# A fitted model's guesses for real and hypothetical materials (not first-principles results)

Calculations on hexagonal Mg$_{2}$Ni$_{4}$Sb$_{4}$N$_{3}$ (P$\bar{6}$m2, #187) with ML-DFT (r2SCAN) yield a vibrational free energy at 1000 K of -331 meV/atom.
Calculations on orthorhombic ScInPb$_{2}$I$_{2}$O$_{12}$ (Cmc2$_{1}$, #36) with ML-DFT (r2SCAN) yield an electronic polarisability of 31.3 Å³ per formula unit.
Calculations on trigonal La$_{2}$LiPO$_{2}$ (P3m1, #156) with ML-DFT (r2SCAN) yield a modulus of elasticity in tension of 126 GPa.
With ML-r2SCAN+rVV10 and r2SCAN, we obtain for monoclinic Ba$_{2}$Mg$_{3}$CaTe$_{6}$ (C2/m, #12) a valence-band Fröhlich constant of 1.58.
With ML-hybrid DFT (HSE06), we obtain for cubic AgF$_{3}$ (Im$\bar{3}$, #204) a below-gap reflectance of 0.160.
Calculations on tetragonal Pt$_{9}$Mg$_{2}$Pb (P4/mmm, #123) with ML-DFT (r2SCAN) yield a Θ$_{D}$ of 266 K.
With ML-r2SCAN+SOC, we obtain for CsNa4Cd3InSeS8 (P-1) a valence-band spin-splitting energy of 0.00 meV.
With ML-DFT (r2SCAN), we obtain for tetragonal Sc$_{3}$Fe$_{2}$B$_{3}$Pd$_{2}$ (P4/mbm, #127) a longitudinal speed of sound of 6.41 km s⁻¹.